Rough figures, taken from calculations and perturbed at random

1. monoclinic HfO2 in P21/c, F-S pair (FO–SO): approximate HSE06 hybrid DFT (remark: F_O–S_O(+7) is lower with its parts further apart; F_O–S_O(+7) may not be converged; F_O–S_O(+5) may not be converged; a level of F_O–S_O may be missing) transition level above valence band (+7/+5) 0.62 eV
2. monoclinic ZrO2 in P21/c, Nb on Zr's site next to Y on Zr's site: approximate HSE06 hybrid DFT transition level above valence band (0/-1) 4.35 eV